## Fr3Be2F8 (R-3m)
ML-r2SCAN results
energy of formation: -3.02 eV per atom

## Bi4TeSeS4 (P3)
ML-r2SCAN+rVV10 results
remark: without LO-TO splitting
top optical phonon: 262 cm⁻¹

## Ti2Nb4In (Cmcm)
ML-r2SCAN+rVV10 results
energy of formation: -0.03 eV per atom

## Rb2MgHf2Se6 (C2/m)
ML-r2SCAN+rVV10 results
bulk modulus: 36.1 GPa

## melt-quenched amorphous ZrO2-SiO2 (48 mol% SiO2, balance ZrO2)
ML-r2SCAN with HSE06's shift results
remark: a learned potential made the glass; this method failed a lab check
estimated Tauc gap: 5.52 eV

## Zr2O3(CO3) (C2/m)
ML-r2SCAN results
bulk modulus: 148 GPa

## MgCoS2 (Pmn21)
ML-r2SCAN results
remark: without LO-TO splitting
top optical phonon: 359 cm⁻¹

## K2USnTe4 (P2/m), substitutional F impurity at the K site, in the growth that favours it most
ML-r2SCAN+rVV10 with HSE06 band edges results
remark: further charges may be stable
formation energy with Fermi level in mid gap: 0.90 eV